Hf₃Pt₄ (107) in I4/mmm | ML-r²SCAN | work function: 4.1 eV